ML estimates for real and hypothetical materials.

Calculations on a-Te47Ga25Se16Si12 with an ML model of a learned potential yield a mass density ρm of 4.61 g/cm^3. Calculations on BiScNaCs2Sb (P-4, tetragonal) with ML-HSE yield an ion-clamped dielectric constant of 6.36. With ML-r2SCAN+rVV10, we obtain for the Nb3B4(101) [Immm]/WSi2(110) [I4/mmm] interface (remark: this method failed a lab check) a W_sep of 4.22 J/m². Calculations on the InP0.375As0.625/Ga0.125In0.875As heterojunction grown on GaSb(001) with ML-HSE06 + SOC (remark: this method failed a lab check) yield a valence-band offset (InAs0.625P0.375 minus In0.875Ga0.125As) of -0.12 eV. With ML-HSE, we obtain for Zr on H's site in C8H4BrNO3 (Pna21) (remark: further charges may be stable) a (0/+) level relative to the valence band maximum of 1.89 eV. Calculations on the Ga0.5In0.5Sb/Ga0.5Al0.5Sb heterojunction grown on GaSb(001) with ML-HSE06 + SOC (remark: this method failed a lab check) yield a valence-band offset (In0.5Ga0.5Sb minus Al0.5Ga0.5Sb) of 0.38 eV. Calculations on Fddd Sc2Te3(001) on P-3m1 CaMg2As2(0001) with ML-r2SCAN+rVV10 with HSE06 band edges yield a valence-band offset (Sc2Te3 minus CaMg2As2) of 0.22 eV. With ML-r²SCAN, we obtain for La4TiCo25 (Cmmm) an estimated band-gap energy of 0.00 eV. Calculations on a-Te56Se19Sb18As7 with ML-r2SCAN+D3 (remark: a learned potential made the glass) yield an estimated bandgap energy with band tails omitted of 0.96 eV. With ML-HSE, we obtain for selenium-site iodine (I_Se) in MgSi2Se5 (C2221, orthorhombic) (remark: further charges may be stable) an acceptor ionization energy (-/0) of 2.17 eV. Calculations on VSrRb2SbO6F4 (Cm, monoclinic) with ML-r2SCAN+U yield an effective mass of a hole (m*h) of 14.6 m_0. With ML-HSE, we obtain for sulfur-site nitrogen (N_S) in calcium sulphide (Fm-3m, cubic) (remark: further charges may be stable) an acceptor ionization energy (-/0) of 1.40 eV. Calculations on a-SiO2-MgO-Y2O3 (38.6 mol% MgO and 17 mol% Y2O3, balance SiO2) with an ML model of a learned potential yield a mass density ρm of 3.55 g/cm^3. Calculations on amorphous SnO2/K2O/Ga2O3-doped SiO2 (6.6 mol% SnO2, 6 mol% K2O and 3.8 mol% Ga2O3) with ML-r2SCAN+rVV10 (remark: a learned potential made the glass) yield a formation energy per atom (E_form) of -2.79 eV atom⁻¹. Calculations on FeB4 on GaN(10-10) with ML-r2SCAN with HSE06 band edges (remark: this method failed a lab check) yield a Schottky barrier to the conduction band of 0.73 eV. With ML-HSE06 + SOC, we obtain for the Ga0.9375In0.0625As/InP0.8125As0.1875 heterojunction grown on Ge(110) (remark: this method failed a lab check) a valence-band offset (In0.0625Ga0.9375As minus InAs0.1875P0.8125) of 0.11 eV. With ML-r²SCAN, we obtain for Th7TaBe2Zn4N12 (R-3) a modulus of elasticity in shear of 86 GPa. Calculations on sulfur-site carbon (C_S) in indium monosulfide (R3m, rhombohedral) (under the most favorable growth conditions for the defect) with ML-r2SCAN+rVV10 with HSE06 band edges (remark: further charges may be stable) yield a formation energy with the Fermi level at midgap of 3.57 eV. With ML-r²SCAN, we obtain for the (20-25) facet of Ag5Pt3 (R-3m, rhombohedral) a surface formation energy of 1.31 J/m². With ML-r²SCAN, we obtain for LaGdB2O6 (P-1, triclinic) an ion-clamped dielectric constant of 3.44. Calculations on InZn2AgTe4 (I-42m, tetragonal) with ML-HSE yield an ion-clamped dielectric constant of 8.00. With ML-r²SCAN, we obtain for the (100) facet of Sc2MgO4 (Pnma, orthorhombic) a surface formation energy of 1.20 J/m². Calculations on a neutral nitrogen vacancy (V_N) in Zr6Nd2NaN7 (R-3m, rhombohedral) (at the N-rich extreme) with ML-r²SCAN yield a formation enthalpy of 3.83 eV. Calculations on TiMn6O12 (P-1, triclinic) with ML-r2SCAN+U yield an estimated band-gap energy of 0.51 eV.